To the reader: each result here is what a machine-learned model estimates the named functional would give, not a calculation or measurement. Some random noise has been added.

Question: For FeGe (FeSi type) on Ge(110) with chlorine at an interstitial site at the interface (remark: an idealized interface), what is the segregation energy (minimum dopant energy over interface sites minus its energy within the semiconductor) in ML-r²SCAN? Answer: -3.3 eV.
Evaluating the interface segregation energy (lowest-energy interface site minus semiconductor bulk site) for nitrogen occupying one Si site where LaSe meets Si(111) (remark: an idealized interface) with ML-r²SCAN gives -2.1 eV.
ML-HSE06 puts the sequential binding energy (energy with which the preformed neutral cluster holds one further neutral interstitial) for the defect in Si made by adding the F_i defect to the dopant-decorated vacancy C2V at about 3.01 eV.
Density functional theory with ML-HSE06 puts the binding energy of the complex (neutral defects, positive if bound) for a Si-for-O substitution next to the Nb interstitial in monoclinic ZrO2 at 2.88 eV.
In the ML-HSE06 description of the complex formed by oxygen-site antimony and titanium-site hafnium in rutile (TiO2), the pair binding energy (neutral defects, positive means attraction) is about 0.6 eV.
The ML-r²SCAN+rVV10 value of the work of adhesion (energy per area to part the interface into relaxed surfaces, leaving the impurity where the energy is lower) for NiAl(110) on WB(112) (α-MoB type) with 5.2e14 sulfur atoms per square centimetre between them (remark: this method has passed no lab check, and failed one on pairs that react) is about 1.18 J m⁻².
With the ML-r²SCAN+rVV10 functional, the film-substrate work of separation (including relaxation, with the impurity remaining on the surface where it is more stable) for the interface between Ir(001) and RuB$_{2}$(110) (ruthenium diboride type) containing 2/3 ML of oxygen (remark: this method has passed no lab check, and failed one on pairs that react) works out to 1.1 J m⁻².
ML-HSE06 complex binding energy for neutral pair from neutral constituents (positive means attraction) for Hf on Sn's site next to interstitial Zn in rutile SnO2 (P42/mnm): 0.47 eV.
The value we adopt for the ML-r²SCAN work of separation after relaxation of the Cr(110)/Ta$_{2}$C(0001) (anti-CdI2 type) boundary decorated with phosphorus at 3.3 atoms per nm² (remark: not checked against measurements) is 4.1 J m⁻².
The predicted pairing energy (neutral pair from neutral constituents, > 0 is attractive) for Ca replacing Ti next to interstitial Ta (Ca_Ti–Ta_i) in tetragonal strontium titanate (I4/mcm, No. 140), using ML-HSE06, is 4.72 eV.
Applied to a substitutional As impurity at the O site next to a substitutional N impurity at the O site in zircon-type ZrSiO4, ML-HSE06 gives the pair binding energy for neutral pair from neutral constituents (positive if bound) as 0.61 eV.
Here the segregation energy per atom (most stable interface position minus a position inside the semiconductor) for a single carbon interstitial at the interface between LuSi and SiGe(001) (remark: an idealized interface) is given by ML-r²SCAN as -2.3 eV.
Based on ML-r²SCAN, the relaxed work of separation for the Al(111)/LiF(001) (rock salt type) boundary decorated with magnesium at 3/4 monolayer coverage (remark: not checked against measurements) is estimated at 0.2 J m⁻².
